Estimated by a model fitted to DFT

film of Cu(001) on Ta3N5(011) by surrogate r²SCAN+rVV10 (remark: this method failed its lab check) => work of separation 1.5 J/m^2
Nb4O5(100) on top of Cu3VSe4(110) by surrogate r²SCAN+rVV10 (remark: this method failed a lab check: work of separation) => work of separation 1.6 J/m^2